Machine-learning estimates for real and hypothetical materials (not first-principles results).

Ir [Fm-3m, No. 225], dilute C impurity by ML-r2SCAN => solution energy referenced to the solute's elemental chemical potential 2.82 eV
In2SiMo4O17 [Pm] by ML-HSE06 => high-frequency dielectric constant 3.20
YIn3/BAs(001) interface by ML-r2SCAN => interfacial energy γ 0.24 J m⁻²
I41md TaAs(001) on Pmc21 ScAlN2(110) [wurtzite (10-10)] by ML-r²SCAN+rVV10 with HSE06 band edges (remark: this method failed a lab check) => barrier height ΦBn 1.48 eV
1L-GeSe/Ni(100) interface by ML-r²SCAN+rVV10 => unrelaxed separation energy per unit area 3.47 J m⁻²
amorphous Hf0.57Al0.36P0.07O1.86 by ML-r²SCAN+rVV10 (remark: a learned potential made the glass) => E-modulus 143 GPa
MgLi4Mn intermetallic [Pm-3m, No. 221] by ML-r2SCAN => plasma energy 5.20 eV
Bi [I4/mmm, No. 139], dilute Pt impurity by ML-r2SCAN => solution energy referenced to the solute's elemental chemical potential 0.36 eV
ZrO2 covered by Ni3Al by ML-r2SCAN (remark: a learned potential made the glass) => unrelaxed interfacial separation energy per unit area 2.04 J m⁻²
Li2GaBS4 [I-4, No. 82] by ML-HSE06, on the structure from r²SCAN+rVV10 => high-frequency dielectric constant (HSE06) 4.66
ZrO2 covered by crystalline IrPd, interfacial oxygen 4.5 nm⁻² by ML-r2SCAN (remark: a learned potential made the glass; this method failed a lab check) => WF_eff 5.67 eV
Ti [P63/mmc], dilute In solute by ML-r2SCAN => solution energy referenced to the solute's elemental chemical potential -0.63 eV